Crystal; Method; Work per unit area to rigidly separate the interface [J m⁻²]
Pd(100)/α-In2Se3 monolayer (octahedral In down) contact; ML-r²SCAN+rVV10; 2.12